Estimates for ideal, clean interfaces

At the ML-r²SCAN+rVV10 level, YB2(10-10) (P6/mmm) on a Cu(100) (Fm-3m) substrate shows a W_sep of 3.98 J m⁻².